Estimated by a model fitted to DFT

We ran estimated HSE06 on Ta on Hf's site next to interstitial K in HfZrO4 [Pc] (an ordered alloy) and found that its binding energy (positive if they attract) (Fermi level at mid-gap) is 0.02 eV.
We ran ML-HSE06 on the Zr-on-Sc substitution next to Sn on the Sc sublattice in bixbyite Sc2O3 and found that its binding energy (positive if they attract) (Fermi level at the conduction band's bottom) is 0.11 eV.